ML estimates (not simulated directly)

* FrAuI2Br2 (P21/c): ML-r2SCAN with spin–orbit coupling spin splitting of the valence band 0.00 meV
* BiTa₄Po₆Se₂ (Imm2): ML-r2SCAN+rVV10 E_coh (SOC) 4.03 eV per atom
* BaSrFe2As4Ir2 (F-43m): ML-r2SCAN highest spin moment in any atom-centred sphere 2.79 μ_B
* KFeAlH6 (Imma): ML-r2SCAN atomization energy per atom 2.78 eV per atom
* La₄In₅Sn₂ (P2/m): ML-r2SCAN imaginary part of the interband dielectric function at 0.75 eV 40.4
* GaAs0.0625Sb0.9375/Al0.5625Ga0.4375P on GaAs(110): ML-HSE06 with spin–orbit coupling estimated band gap Eg of the first layer 0.338 eV
* Zr₂RuPdSb₂ (I-42d): ML-r2SCAN second-order elastic constant C11 224 GPa
* CsIrTa₂O₇ (P4/mmm): ML-r2SCAN+U shifted to the HSE06 gap birefringence Δn at 589 nm 0.131